Machine-learning estimates, not calculations

Formula, Method, Remark, Work of separation [J m⁻²]
P4/mmm FeNi(101) on Pmn21 Cu2CdSiS4(010), ML-r2SCAN+rVV10, this method failed a lab check: work of separation, 1.29
Nb₃B₂(110) on a divanadium carbide (010) substrate, ML-r2SCAN+rVV10, -, 4.76
cubic copper(I) iodide (100) on an AlInAs₂(100) [zincblende (110)] substrate, ML-r2SCAN+rVV10, -, 0.65
SiC₂N₄(111) on a cadmium telluride (111)B substrate, ML-r2SCAN+rVV10, -, 0.87
AuSn₄(001) on a magnesium(10-11) substrate, ML-r2SCAN+rVV10, -, 1.33
Pm-3m TiTc(110) on P4/mmm FePt(001), ML-r2SCAN+rVV10, -, 5.06
ruthenium diphosphide (101) on a silver gallium sulfide (101) substrate, ML-r2SCAN+rVV10, -, 1.24
R-3m PtTe(0001) on Pnma CoB(001), ML-r2SCAN+rVV10, -, 1.64
P-3m1 MgAl2C2(0001) on F-43m InAs(111)A, ML-r2SCAN+rVV10, -, 0.67
P21/m TaS3(10-2) on I4/m Ta4N5(001), ML-r2SCAN+rVV10, -, 0.94
Co₂MnAl(110) on a La₂BiO₂(103) substrate, ML-r2SCAN+rVV10, -, 1.75
magnesium dititanate (110) on a rubidium hexachlorostannate (100) substrate, ML-r2SCAN+rVV10, -, 0.28